Learned estimates of DFT results for real and hypothetical materials (not first-principles results)

With ML-hybrid DFT (HSE06), we obtain for TiZrSr₂O₆ in P1, No. 1 a high-frequency dielectric constant ε_∞ of 4.4.
With ML-r2SCAN+rVV10 and HSE06, we obtain for MoNCl₃ (molybdenum nitride trichloride) in P1̄, No. 2 a high-frequency dielectric constant ε_∞ of 3.9.
With ML-DFT (r2SCAN), we obtain for SnCa₂SrS₄ in P2/m, No. 10 an optical dielectric constant calculated with r2SCAN of 5.9.
Calculations on BiSnTlMnO₆ in P1̄, No. 2 with ML-hybrid DFT (HSE06) yield a high-frequency dielectric constant ε_∞ of 5.5.
With ML-DFT (r2SCAN), we obtain for HgCoZrYGe₂O₁₀ in P1̄, No. 2 an optical dielectric constant calculated with r2SCAN of 4.8.
With ML-DFT (r2SCAN), we obtain for HgTlKCl₄ in P2₁/m, No. 11 an optical dielectric constant calculated with r2SCAN of 3.3.
Calculations on Sc₄GeO₈ in C2/m, No. 12 with ML-DFT (r2SCAN) yield an optical dielectric constant calculated with r2SCAN of 4.0.
Calculations on GaLa₃Te₆ in Cmc2₁, No. 36 with ML-DFT (r2SCAN) yield an optical dielectric constant calculated with r2SCAN of 9.
Calculations on KPuO₅C in P6₃/mmc, No. 194 with ML-hybrid DFT (HSE06) yield a high-frequency dielectric constant ε_∞ of 2.8.
Calculations on AlY2SbO8 in Cmmm with ML-hybrid DFT (HSE06) yield a high-frequency dielectric constant ε_∞ of 3.9.
Calculations on CoMgB₂O₅ in C2, No. 5 with ML-PBE0 yield a high-frequency dielectric constant ε_∞ of 3.0.
Calculations on UBiLaO₆ in P3̄1c, No. 163 with ML-hybrid DFT (HSE06) yield a high-frequency dielectric constant ε_∞ of 4.7.